According to ML-r2SCAN+rVV10 with HSE06 band edges, the orthorhombic Pb2OClF (010)/cubic ZnAl2S4 (100) heterojunction has a valence-band offset (Pb2OClF minus ZnAl2S4) of -0.17 eV. According to ML-r²SCAN, the (111) surface of K2BH (Cmcm) has an E_vac − E_VBM of 2.15 eV. At the ML-r²SCAN level, YBe2SbN4 (Pmn2_1, #31) shows an isotope-pure κph at T = 300 K, averaged over directions (BTE, r2SCAN) of 7.6 W/m-K. At the ML-HSE06+SOC level, the AlGaP (Al content 68.75%)–GaAsP (P content 81.25%) heterointerface on GaP(001) (remark: this method failed a lab check) shows a conduction-band offset (GaAs0.1875P0.8125 minus Al0.6875Ga0.3125P) of 0.42 eV.